ML estimates for known or invented materials (not simulated directly).

Compound, Symmetry, Case, Functional, Remark, Result
MnFePd2, P63mc, -, ML-r²SCAN, -, D(E_F) 0.55 per eV per atom
NpO5Br, #33, -, ML-r²SCAN shifted to the HSE06 gap, -, threshold energy for direct absorption of 1 per micrometer 3.7 eV
ZrSr2Si4O12, #11, -, ML-r²SCAN, -, minimum phonon thermal conductivity 1.3 W/(m·K)
Y2Ti2O5S2, P-1, -, ML-r²SCAN, -, maximum phonon wavenumber 900 cm-1
lanthanum lutetium hafnium oxide La3LuHfO7, #111, -, ML-r²SCAN, -, D(E_F) 0.16 per eV per atom
Mg2Hf12Y9CaN24, #166, -, ML-r²SCAN, -, maximum plasma frequency 4.8 eV
Sn4Ge10Sb2Se19, #38, -, ML-r²SCAN+rVV10, -, phonon free energy F_ph(200 K) -12 meV atom⁻¹
YPd3Zn2 intermetallic, #194, -, ML-r²SCAN, -, "ε″ (interband, 3 eV) 10"
Cs2CuAs, Cmcm, -, ML-r²SCAN+rVV10, -, minimum phonon thermal conductivity 0.26 W/(m·K)
potassium palladium plutonium telluride K3Pd2PuTe6, #12, -, ML-r²SCAN+rVV10, -, magnetic moment 0.00 μB per atom
Ca5In intermetallic, #65, -, ML-r²SCAN, -, bulk modulus (K) 22 GPa
potassium rhenium oxide KRe2O4, #62, -, ML-r²SCAN+U, -, bare Drude plasma energy 1.7 eV
Ta17Te3C4N6, #12, -, ML-r²SCAN, -, "v_F,rms 3.8 ×10⁵ m/s"
holmium nickel gallium selenide Ho3NiGaSe7, #173, -, ML-r²SCAN shifted to the HSE06 gap, -, long-wavelength refractive index 2.7
MnPd2Pt5 intermetallic, #139, -, ML-r²SCAN, -, elastic stiffness constant C11 296 GPa
strontium lead oxide Sr4PbO5, #79, -, ML-r²SCAN+SOC, -, spin-splitting strength α in the conduction band 0.194 eV Å
Ga4Co3Sn4Pt13Au10, Cmmm, -, ML-r²SCAN, -, elastic stiffness constant C66 47 GPa
Pb3Al3Li4O12I, #218, -, ML-r²SCAN, -, gravimetric heat capacity at constant volume (298 K) 0.41 J g⁻¹ K⁻¹
copper bromide Cu2Br13, #2, at 300 kelvin, ML-r²SCAN+rVV10, -, lattice thermal diffusivity 0.33 mm²/s
beryllium zinc telluride Be3ZnTe4, #215, "tellurium-on-zinc antisite, in the growth environment that most promotes this defect", ML-r²SCAN+rVV10 with HSE06 band edges, further charges may be stable, defect formation energy at the valence band maximum (q = -1) 4.5 eV
Mg5Ni5Sb, P3m1, -, ML-r²SCAN, -, "ε″ (interband, 2 eV) 15"
LaYPd4Ga2 intermetallic, #187, -, ML-r²SCAN, -, ratio of absorption cross-section to particle volume for a small sphere suspended in water at wavelengths of 700 to 1350 nm 5.4 μm²/μm³
cerium tin antimonide Ce4SnSb2, #122, -, ML-r²SCAN+rVV10, -, elastic stiffness constant C44 25 GPa
Ca3CO, #221, -, ML-r²SCAN+SOC, -, spin-splitting strength α in the conduction band 0.000 eV Å
Si3CO3, P21/m, (10-1) surface, ML-r²SCAN, -, direction-averaged surface stress (tensile positive) -0.4 N/m
PdOs2 intermetallic, #194, -, ML-r²SCAN, -, imaginary permittivity ε″ at 633 nm 36
Ba6Y7 intermetallic, #166, -, ML-r²SCAN, -, compressional wave velocity 2.9 km/s
glassy GeTeSe (atomic ratio Ge:Te:Se = 22:20:58), -, -, ML-r²SCAN+rVV10, a learned potential made the glass, mean coordination 2
Sr3Sb4Bi, #140, -, ML-r²SCAN, -, maximum plasma frequency 3.2 eV
CaSc7Mn8Ga8 intermetallic, #191, -, ML-r²SCAN, -, shear wave velocity 3.2 km/s
BeGaAsTe, Pmn21, -, ML-HSE, -, predicted lowest direct bandgap 2.0 eV
cesium lanthanum fluoride Cs2LaF5, #12, -, ML-r²SCAN shifted to the HSE06 gap, -, long-wavelength refractive index 1.50